Surrogate-model predictions

- tungsten(IV) sulfide (WS₂) in P6₃/mmc, Mo diffusing interstitially, bulk 2H, charge state +1: surrogate HSE migration barrier 1.44 eV